These calculated values have been blurred a little, so none is exact

{"formula": "monoclinic HfO2", "case": "interstitial F", "xc": "approximate HSE06", "remark": "F_i(+1) can rearrange into a lower defect; the host may rearrange around F_i(0); F_i can rearrange into a lower defect", "transition level below conduction band (+1/0) [eV]": 4.89}